## trigonal SiO$_{2}$(10$\bar{1}$0)/rhombohedral ZnCO$_{3}$(10$\bar{1}$4)
ML-r2SCAN+rVV10 with HSE06 band edges results
valence offset (film less substrate): -0.9 eV

## cubic AgCl(110)/tetragonal AgAlSe$_{2}$(103)
ML-r2SCAN+rVV10 with HSE06 band edges results
valence offset (film less substrate): -0.7 eV

## Fd-3m Ge(110) on F-43m FeAs(100)
ML-r2SCAN+rVV10 with HSE06 band edges results
valence offset (film less substrate): 0.6 eV

## tetragonal Si$_{3}$Ge(112) [diamond structure (110)]/tetragonal Pb$_{2}$ZrTiO$_{6}$(110) [perovskite (100)]
ML-r2SCAN+rVV10 with HSE06 band edges results
valence offset (film less substrate): 2.6 eV

## F-43m HoNiSb(110) on Fd-3m Si(111), fit 4
ML-r2SCAN+rVV10 with HSE06 band edges results
remark: 4f levels left out
valence offset (film less substrate): 0.3 eV

## rhombohedral RbHoO$_{2}$(0001)/cubic AlP(110)
ML-r2SCAN+rVV10 with HSE06 band edges results
remark: 4f levels left out
valence offset (film less substrate): 1.4 eV

## hexagonal InN(0001)A/cubic Ge(100), coincidence cell 2
ML-r2SCAN+rVV10 with HSE06 band edges results
valence offset (film less substrate): -1.3 eV

## orthorhombic BaH$_{2}$(100)/orthorhombic BaSiO$_{3}$(001)
ML-r2SCAN+rVV10 with HSE06 band edges results
valence offset (film less substrate): 2.2 eV

## P63mc ZnO(10-10) on P4mm BaTiO3(110)
ML-r2SCAN+rVV10 with HSE06 band edges results
valence offset (film less substrate): 0.5 eV

## R-3m CaCN2(01-12) on F-43m BAs(110)
ML-r2SCAN+rVV10 with HSE06 band edges results
valence offset (film less substrate): -2.3 eV

## hexagonal BN(0001)/X$_{1}$-La$_{2}$SiO$_{5}$(010)
ML-r2SCAN+rVV10 with HSE06 band edges results
valence offset (film less substrate): 0.4 eV

## cubic InP(110)/rhombohedral AlF$_{3}$(01$\bar{1}$2)
ML-r2SCAN+rVV10 with HSE06 band edges results
valence offset (film less substrate): 6.5 eV

## Ibam SiSe2(010) on R-3m MgAl2Se4(0001)
ML-r2SCAN+rVV10 with HSE06 band edges results
valence offset (film less substrate): -1.0 eV

## cubic SiC$_{2}$N$_{4}$(110)/tetragonal Ba$_{2}$ZnN$_{2}$(001)
ML-r2SCAN+rVV10 with HSE06 band edges results
valence offset (film less substrate): -3.0 eV

## rhombohedral InSe(0001)/anti-Ruddlesden-Popper Ca$_{4}$P$_{2}$O(001), coincidence cell 2
ML-r2SCAN+rVV10 with HSE06 band edges results
valence offset (film less substrate): -0.9 eV

## orthorhombic SrSnO$_{3}$(010)/kesterite Cu$_{2}$ZnGeTe$_{4}$(001)
ML-r2SCAN+rVV10 with HSE06 band edges results
valence offset (film less substrate): -2.4 eV